# Properties predicted by machine learning for real and hypothetical materials (not simulated directly)

ML-r2SCAN+U and HSE06 predicts that MnScF4 in P21/c, #14 has an ε(0) of 8.2.
ML-r2SCAN+rVV10 gives a neutral S vacancy in GeS in R-3m (S-rich) an E_f of 2.33 eV.
an ML model of a dielectric-dependent hybrid + spin-orbit coupling gives a SrSn0.5Ti0.5O3/LaLuO3 heterostructure, strained to PrScO3 (001) (remark: this method failed a lab check) a conduction-band offset (LaLuO3 minus SrSn0.5Ti0.5O3) of 2.27 eV.
ML-DD-RSH-CAM gives an aluminum dopant on a hafnium site in Hf3SiO8 in I-42m, #121 (remark: further charges may be stable) an acceptor ionization energy (0/-) of 1.65 eV.
an ML model of a dielectric-dependent hybrid + spin-orbit coupling predicts that a β-(Al0.75In0.25)2O3/β-(Al0.25Ga0.75)2O3 heterostructure, strained to β-Al0.25Ga1.75O3 (001) (remark: this method failed a lab check) has a conduction-band offset (β-Al0.5Ga1.5O3 minus β-Al1.5In0.5O3) of -0.39 eV.
ML-DD-RSH-CAM with spin-orbit coupling predicts that Pr2Si2S7 in P3 (remark: 4f levels left out) has a predicted energy band gap of 3.52 eV.
an ML model of the study of a defect (r2SCAN, against HSE06's band edges, with one trapped carrier's self-interaction removed) predicts that ruthenium at an interstitial site in Ti3SnO8 in P2, #3 (remark: further charges may be stable) has an E_form (mid-gap Fermi level, growth conditions favoring the defect) of 0.12 eV.
ML-r2SCAN with HSE06's shift predicts that amorphous Al0.55Zr0.27Ca0.18OxNy (N/(N+O) = 0.06) (remark: a learned potential made the glass; this method failed a lab check) has a predicted Tauc bandgap Eg of 4.83 eV.